{"formula": "crystalline GaAlN2 on amorphous HfO2", "xc": "ML-DFT (r2SCAN)", "remark": "a learned potential made the glass", "ideal work of separation with unrelaxed surfaces [J m⁻²]": 2.63}
{"formula": "GaPb/a-HfO2, with 7 interfacial O atoms per nm²", "xc": "ML-DFT (r2SCAN)", "remark": "a learned potential made the glass", "ideal work of separation with unrelaxed surfaces [J m⁻²]": 2.82}
{"formula": "crystalline IrRu/a-Al2O3, with 4.5 interfacial O atoms per nm²", "xc": "ML-DFT (r2SCAN)", "remark": "a learned potential made the glass", "ideal work of separation with unrelaxed surfaces [J m⁻²]": 1.44}
{"formula": "Mn3Mg/a-Al2O3", "xc": "ML-DFT (r2SCAN)", "remark": "a learned potential made the glass", "ideal work of separation with unrelaxed surfaces [J m⁻²]": 1.67}
{"formula": "largely disordered IrRu/a-HfO2, with 2 interfacial O atoms per nm²", "xc": "ML-DFT (r2SCAN)", "remark": "a learned potential made the glass", "ideal work of separation with unrelaxed surfaces [J m⁻²]": 1.88}
{"formula": "FeRu on amorphous Al2O3", "xc": "ML-DFT (r2SCAN)", "remark": "a learned potential made the glass", "ideal work of separation with unrelaxed surfaces [J m⁻²]": 1.60}
{"formula": "MgAl on amorphous ZrO2", "xc": "ML-DFT (r2SCAN)", "remark": "a learned potential made the glass", "ideal work of separation with unrelaxed surfaces [J m⁻²]": 2.06}
{"formula": "crystalline MoVN2 on amorphous HfO2", "xc": "ML-DFT (r2SCAN)", "remark": "a learned potential made the glass", "ideal work of separation with unrelaxed surfaces [J m⁻²]": 1.96}
{"formula": "largely disordered Hf3Pd/a-ZrO2", "xc": "ML-DFT (r2SCAN)", "remark": "a learned potential made the glass", "ideal work of separation with unrelaxed surfaces [J m⁻²]": 4.59}
{"formula": "InRu/a-SiO2", "xc": "ML-DFT (r2SCAN)", "remark": "a learned potential made the glass", "ideal work of separation with unrelaxed surfaces [J m⁻²]": 0.07}
{"formula": "La3Au/a-SiO2", "xc": "ML-DFT (r2SCAN)", "remark": "a learned potential made the glass", "ideal work of separation with unrelaxed surfaces [J m⁻²]": 2.78}
{"formula": "crystalline Ta3V/a-HfO2", "xc": "ML-DFT (r2SCAN)", "remark": "a learned potential made the glass", "ideal work of separation with unrelaxed surfaces [J m⁻²]": 3.44}
{"formula": "crystalline Cu3Ta/a-HfSiO4, with 7 interfacial O atoms per nm²", "xc": "ML-DFT (r2SCAN)", "remark": "a learned potential made the glass", "ideal work of separation with unrelaxed surfaces [J m⁻²]": 2.13}
{"formula": "crystalline PtCo/a-ZrO2, with 7 interfacial O atoms per nm²", "xc": "ML-DFT (r2SCAN)", "remark": "a learned potential made the glass", "ideal work of separation with unrelaxed surfaces [J m⁻²]": 2.21}
{"formula": "La3Cu on amorphous Al2O3", "xc": "ML-DFT (r2SCAN)", "remark": "a learned potential made the glass", "ideal work of separation with unrelaxed surfaces [J m⁻²]": 3.22}
{"formula": "crystalline Lu3WN4/a-Al2O3, with 2 interfacial O atoms per nm²", "xc": "ML-DFT (r2SCAN)", "remark": "a learned potential made the glass", "ideal work of separation with unrelaxed surfaces [J m⁻²]": 3.67}
{"formula": "crystalline RuTi on amorphous SiO2", "xc": "ML-DFT (r2SCAN)", "remark": "a learned potential made the glass", "ideal work of separation with unrelaxed surfaces [J m⁻²]": 2.70}
{"formula": "Ta3Pb on amorphous Al2O3", "xc": "ML-DFT (r2SCAN)", "remark": "a learned potential made the glass", "ideal work of separation with unrelaxed surfaces [J m⁻²]": 0.67}
{"formula": "TaW/a-Al2O3", "xc": "ML-DFT (r2SCAN)", "remark": "a learned potential made the glass", "ideal work of separation with unrelaxed surfaces [J m⁻²]": 2.92}
{"formula": "SiTa/a-ZrO2", "xc": "ML-DFT (r2SCAN)", "remark": "a learned potential made the glass", "ideal work of separation with unrelaxed surfaces [J m⁻²]": 1.93}
{"formula": "crystalline NbAlC2/a-HfO2", "xc": "ML-DFT (r2SCAN)", "remark": "a learned potential made the glass", "ideal work of separation with unrelaxed surfaces [J m⁻²]": 2.75}
{"formula": "CdRu/a-SiO2", "xc": "ML-DFT (r2SCAN)", "remark": "a learned potential made the glass", "ideal work of separation with unrelaxed surfaces [J m⁻²]": 0.20}
{"formula": "crystalline Sc/a-Al2O3", "xc": "ML-DFT (r2SCAN)", "remark": "a learned potential made the glass", "ideal work of separation with unrelaxed surfaces [J m⁻²]": 4.69}
{"formula": "crystalline IrNbC2/a-HfO2, with 2 interfacial O atoms per nm²", "xc": "ML-DFT (r2SCAN)", "remark": "a learned potential made the glass", "ideal work of separation with unrelaxed surfaces [J m⁻²]": 3.01}
{"formula": "crystalline ZrInN2/a-SiO2", "xc": "ML-DFT (r2SCAN)", "remark": "a learned potential made the glass", "ideal work of separation with unrelaxed surfaces [J m⁻²]": 0.83}
{"formula": "crystalline WN/a-SiO2", "xc": "ML-DFT (r2SCAN)", "remark": "a learned potential made the glass", "ideal work of separation with unrelaxed surfaces [J m⁻²]": 1.08}
{"formula": "AlSi3 on amorphous Al2O3 with 7 O/nm² between them", "xc": "ML-DFT (r2SCAN)", "remark": "a learned potential made the glass", "ideal work of separation with unrelaxed surfaces [J m⁻²]": 2.55}
{"formula": "Pd3Be/a-Al2O3, with 4.5 interfacial O atoms per nm²", "xc": "ML-DFT (r2SCAN)", "remark": "a learned potential made the glass", "ideal work of separation with unrelaxed surfaces [J m⁻²]": 2.71}
{"formula": "CuTc/a-HfO2", "xc": "ML-DFT (r2SCAN)", "remark": "a learned potential made the glass", "ideal work of separation with unrelaxed surfaces [J m⁻²]": 1.59}
{"formula": "MoHf on amorphous HfO2", "xc": "ML-DFT (r2SCAN)", "remark": "a learned potential made the glass", "ideal work of separation with unrelaxed surfaces [J m⁻²]": 3.55}
{"formula": "Mn3Pt/a-HfSiO4", "xc": "ML-DFT (r2SCAN)", "remark": "a learned potential made the glass", "ideal work of separation with unrelaxed surfaces [J m⁻²]": 1.28}
{"formula": "largely disordered PtZr/a-HfO2", "xc": "ML-DFT (r2SCAN)", "remark": "a learned potential made the glass", "ideal work of separation with unrelaxed surfaces [J m⁻²]": 3.83}